Surrogate-model predictions for materials that may not exist (not first-principles results).

PAs₂InO₆ (P2₁/c)
functional: ML-r²SCAN
remark: without LO-TO splitting
highest phonon wavenumber at q = 0 (without LO–TO splitting): 1114 1/cm